Estimates from a network trained on simulations for real and hypothetical materials (not first-principles results)

ML-r2SCAN+rVV10 run on a-Si–B–Sr–O–N (24.1 at.% Si, 13.9 at.% B, 2.9 at.% Sr, 33.7 at.% O and 25.4 at.% N) (remark: a learned potential made the glass) finished: E-modulus = 99 GPa
ML-r2SCAN run on GdAsO4 in P21/c finished: electron band mass = 0.5 mₑ